Estimated by a model fitted to DFT

| Formula | Theory | Remark | Work of separation [J/m²] |
|---|---|---|---|
| Be(0001)/Ni<sub>2</sub>Si(100) (Co2Si type) | ML-predicted r2SCAN+rVV10 | this method has passed no lab check, and failed one on pairs that react | 3.19 |
| TiPtGe(110) [F-43m] deposited on CsPbF<sub>3</sub>(110) [Pm-3m] | ML-predicted r2SCAN+rVV10 | - | 1.34 |